Surrogate-model predictions

Compound & Space group & System & Method & Pair binding energy (Li$_{Zr}^{•}$ + Se$_{O}^{••}$ ⇌ (Li$_{Zr}$-Se$_{O}$)$^{•••}$, positive means attraction) [eV] \\
\hline
monoclinic ZrO2 & P21/c & Li on Zr's site next to Se on O's site & surrogate hybrid DFT (HSE06) & 4.26 \\